Estimates, from a fitted model

For each compound: ML-estimated energy gap [eV]; ML-estimated total thermal conductivity [W/m·K]; ML-estimated Debye temperature θ_D [K]
NPZn3: 1.11 4.51 397
Cs2AgBi0.57Sb0.43Br6: 2.15 0.333 138
Co0.54Mn0.46TiO3: 2.01 3.04 542
O5S15Si7: 3.82 3.39 271
tetragonal Ca2Ir2O7Sr (space group P-42_1m): 0.19 3.05 368
orthorhombic Be0.9Co0.1H2O2 (space group P2_12_12_1): 4.35 4.08 585
Sm0.2Gd0.8VO4: 3.63 6.5 394
cubic Ho1.8Tb0.2Ti2O7 (space group Fd-3m): 3.62 1.82 521
Sr2InTaS6: 1.67 0.93 265
Na0.05K0.95F: 10.36 4.06 329
C4CdMgN4O4: 5.03 2.78 331
CuH2S0.96Se0.04O5: 3.31 2.49 408
tetragonal Ga2GeH2O8Sr2 (space group I-4): 4.69 1.79 386
GeBi4Se7: 0.42 0.77 176
CsNi0.4Hg0.6I3: 1.29 0.311 101
Zn0.55S0.4Ga0.6P0.45: 2.13 5.8 345